# Predictions of a model fitted to DFT (not first-principles results)

When amorphous Ta79Si21 oxynitride with 85% N is calculated with ML-r2SCAN with HSE06's shift (remark: a learned potential made the glass; this method failed a lab check), the predicted Eg (Tauc) is 3.00 eV.